| crystal | space group | method | result |
|---|---|---|---|
| LaHfGaIr2 | I-4m2 | ML-DFT-r2SCAN | colour CIELAB (L*) 74.1 |
| Ag1 Ho1 S3 Sr1 | P2_1/m, no. 11 | ML-DFT-r2SCAN | reflectance below the gap 0.169 |
| Cr2 Ga1 O18 Ti3 V4 | P-1, no. 2 | ML-r²SCAN+U | transverse sound speed 4.48 km/s |
| Pb2LuTaO6 | Pnma | ML-r²SCAN+rVV10 shifted to the HSE06 gap | efficiency of an ideal solar cell 0.5 μm thick by direct absorption 0.2 % |
| Ga2 S3 | I4_1/amd, no. 141 | ML-DFT-r2SCAN | hole mass (along c) 2.87 m_e |
| Si24H24PdWN10O4 | P-1 | ML-r²SCAN+rVV10 shifted to the HSE06 gap | direct absorption at 589 nm 0.8 per μm |
| KLiO | P4/nmm | ML-r²SCAN + SOC | valence spin splitting 0.00 meV |
| HgIr5 | P4/mmm | ML-DFT-r2SCAN | states at Fermi level 0.95 per eV per atom |
| Ba1 Pd1 Pt3 | Cmcm, no. 63 | ML-DFT-r2SCAN | reflectance (dip in reflectance) 51.5 % |
| Cs2 S4 Te1 | Fm-3c, no. 226 | ML-DFT-r2SCAN | r2SCAN gap without the coupling 1.57 eV |
| Ca4 Cl1 Po2 Sb1 | I4/mmm, no. 139 | ML-DFT-r2SCAN | electron mass (along c) 0.48 m_e |
| Co1 In2 Nb4 Rh2 Si4 | C2/m, no. 12 | ML-DFT-r2SCAN | reflectance (650 nm) 52.7 % |
| As1 Ir1 O18 P6 | Aem2, no. 39 | ML-DFT-r2SCAN | hole density of states mass 10.5 m_e |
| Ga3 Hf3 Ni2 Rh1 | P-62m, no. 189 | ML-DFT-r2SCAN | longitudinal sound speed 4.84 km/s |
| LaMgPd5Sb2 | P4/mmm | ML-DFT-r2SCAN | width of hyperbolic range 0.000 eV |
| Sc3ZnB | Pm-3m | ML-DFT-r2SCAN | isochoric specific heat at 298 K 0.531 J/(g K) |